Estimates, from a fitted model

For each compound: ML-estimated Debye temperature [K]; ML-estimated melting temperature [kelvins]
NbSi2Ir2: 297, 2100
As6 Ni4 Rh7: 317, 1400
B2 N1 W1: 665, 2400
Mn1 O4 Ru1: 567, 1500
Co0.26Fe0.74Ge: 388, 1200
tetragonal O1 Ti2 (I4/mcm): 625, 2300
Fe0.66Co0.34Sb2S4: 245, 920
Cr1.98Fe0.02GeC: 470, 1600
orthorhombic SmPt0.5Ir0.5Ge (Pnma): 270, 1800
Sr2CuTe0.81W0.19O6: 395, 1700
tetragonal In1 Pd2 Ti1 (I4/mmm): 238, 1700
La1 Pt7: 254, 2100
Ca2BiO: 236, 1600
Eu1.95Ba0.2Tc5B2: 294, 1700
Ca3 Cd3 Mn6 P8: 329, 1400
cubic In1 Ti2 Y1 (Fm-3m): 298, 1600